compound & space group & case & functional & remark & result \\
\hline
amorphous antimony-boron-tellurium-selenium (13 at.% Sb, 26 at.% B, 35 at.% Te and 26 at.% Se) & - & - & ML-r2SCAN with HSE06's shift & a learned potential made the glass; this method failed a lab check & estimated Tauc gap 1.23 eV \\
amorphous Y36Al32Sb32 oxynitride with 25% N & - & - & ML-r2SCAN meta-GGA & a learned potential made the glass & form. energy -2.42 eV/atom \\
Zr7MoO16 & P1 & Mo on Zr's site & ML-HSE06 hybrid DFT & further charges may be stable & trap level E$_{t}$ − E$_{v}$ (+1/0) 1.64 eV \\
InRaIO$_{6}$ & P312 & - & ML-r2SCAN meta-GGA & - & estimated band gap 2.79 eV \\